# Predictions of a model fitted to DFT for materials that may not exist (not calculations)

| Formula | Functional | Remark | Effective work function [eV] |
|---|---|---|---|
| Ta3W on top of amorphous Al2O3 | ML-r²SCAN | a learned potential made the glass; this method failed a lab check | 3.89 |
| Ta3Ni on top of amorphous HfO2 | ML-r²SCAN | a learned potential made the glass; this method failed a lab check | 3.78 |
| Ti3La on top of amorphous HfO2, with 7 interfacial O atoms per nm² | ML-r²SCAN | a learned potential made the glass; this method failed a lab check | 3.32 |
| crystalline Hf3NbN4 on amorphous ZrO2 with 4.5 O/nm² between them | ML-r²SCAN | a learned potential made the glass; this method failed a lab check | 4.04 |
| crystalline TcTaC2 on top of amorphous Al2O3, with 7 interfacial O atoms per nm² | ML-r²SCAN | a learned potential made the glass; this method failed a lab check | 4.73 |
| Os3Tc on amorphous HfO2 | ML-r²SCAN | a learned potential made the glass; this method failed a lab check | 4.30 |
| crystalline TiWN2 on top of amorphous HfSiO4, with 7 interfacial O atoms per nm² | ML-r²SCAN | a learned potential made the glass; this method failed a lab check | 5.81 |
| Co3Fe on amorphous Al2O3 with 2 O/nm² between them | ML-r²SCAN | a learned potential made the glass; this method failed a lab check | 4.74 |
| CuRe on top of amorphous HfSiO4 | ML-r²SCAN | a learned potential made the glass; this method failed a lab check | 4.24 |
| InPt on top of amorphous ZrO2, with 7 interfacial O atoms per nm² | ML-r²SCAN | a learned potential made the glass; this method failed a lab check | 5.31 |
| NiSi3 on top of amorphous HfO2 | ML-r²SCAN | a learned potential made the glass; this method failed a lab check | 3.78 |
| TaTl on top of amorphous SiO2 | ML-r²SCAN | a learned potential made the glass; this method failed a lab check | 3.94 |
| BaMo on top of amorphous HfSiO4 | ML-r²SCAN | a learned potential made the glass; this method failed a lab check | 3.63 |
| crystalline Hf3Zr on amorphous ZrO2 with 2 O/nm² between them | ML-r²SCAN | a learned potential made the glass; this method failed a lab check | 3.50 |
| Sb3Si on top of amorphous Al2O3 | ML-r²SCAN | a learned potential made the glass; this method failed a lab check | 4.55 |
| HfSb on amorphous ZrO2 | ML-r²SCAN | a learned potential made the glass; this method failed a lab check | 3.77 |
| Ru3Ag on amorphous SiO2 | ML-r²SCAN | a learned potential made the glass; this method failed a lab check | 4.00 |
| crystalline Ta3Pd on amorphous Al2O3 | ML-r²SCAN | a learned potential made the glass; this method failed a lab check | 4.09 |
| crystalline Hf3V on top of amorphous Al2O3 | ML-r²SCAN | a learned potential made the glass; this method failed a lab check | 3.58 |
| Mo3Ba on top of amorphous HfO2 | ML-r²SCAN | a learned potential made the glass; this method failed a lab check | 3.28 |
| W3Ti on top of amorphous SiO2 | ML-r²SCAN | a learned potential made the glass; this method failed a lab check | 3.97 |
| crystalline Re3Cr on amorphous SiO2 | ML-r²SCAN | a learned potential made the glass; this method failed a lab check | 4.50 |
| BiCa on top of amorphous Al2O3, with 4.5 interfacial O atoms per nm² | ML-r²SCAN | a learned potential made the glass; this method failed a lab check | 4.05 |
| NbV on top of amorphous Al2O3, with 2 interfacial O atoms per nm² | ML-r²SCAN | a learned potential made the glass; this method failed a lab check | 3.88 |